# Properties predicted by machine learning for known or invented materials

We ran ML-r2SCAN on RbSi$_2$O$_4$(OH) in C2/m, #12 and found that its elastic constant (C33) is 64 GPa. When Ta3Zn6Pt4Rh2 in I4/m is calculated with ML-r2SCAN, the volume is 15.0 Å³ per atom. We ran ML-r2SCAN shifted to the HSE06 gap on K$_4$Na$_2$TiGe$_4$O$_{13}$ in P4nc, #104 and found that its birefringence at long wavelengths is 0.0198. When K$_4$FeTe$_3$ in P3m1, #156 is calculated with ML-r2SCAN and HSE06, the elastic constant (C11) is 34 GPa. We ran ML-r2SCAN + spin-orbit coupling on ZnAlGaSe$_3$S in P1, #1 and found that its valence spin splitting coefficient α is 0.1311 eV Å. When I4/mmm Ba2SnO4(001) on Pm-3m SrTiO3(110) is calculated with ML-r2SCAN+rVV10 with HSE06 band edges, the conduction offset (film less substrate) is 2.47 eV. When GaGeSe$_3$ in P$\bar{3}$1m, #162 is calculated with ML-r2SCAN+rVV10, the mean sound speed is 2.02 km/s. We ran ML-r2SCAN on tetragonal CrFePt6 in P4/mmm, #123 and found that its log moment slope with log volume is 0.56. We ran ML-r2SCAN+U on PbW2O6 in P1 and found that its mean sound speed is 2.92 km/s. When NbTcCo in Imma is calculated with ML-r2SCAN, the rms Fermi velocity is 2.34 ×10⁵ m/s. When Cs$_3$SmBr$_6$ in R$\bar{3}$, #148 (temp. 300 K) is calculated with ML-r2SCAN+rVV10, the isochoric heat capacity is 0.96 MJ/(m³ K). When TiRh$_2$Au in Pmmn, #59 is calculated with ML-r2SCAN, the mean sound speed is 2.69 km/s.